Estimates, from a fitted model

# ML-estimated formation enthalpy [eV/atom]; ML-estimated bulk modulus B [gigapascals]
NaH₂BrO: -1.4 20.8
EuO₂ (Fm3̄m): -2.9 172
VOI₃: -0.9 14.3
LiBrO2F2 (Pca21): -1.1 19.5
Rb3NaNb4N8: -0.9 72
KGdAg₂F₆: -2.8 53
Lu₃S₄: -2.3 85
KB₃: -0.11 67
ScBr₃: -2.0 15.5
CsFe₃: 0.19 35.4
Cs₂Se (Fm3̄m): -1.3 14.0
Na₃VF₉: -2.9 28.7
HfZnO3: -3.0 184
K₂SN₂O₆: -1.1 18.1
N₆O (Pnma): 0.54 7.6
Mo₂N₃: -0.33 308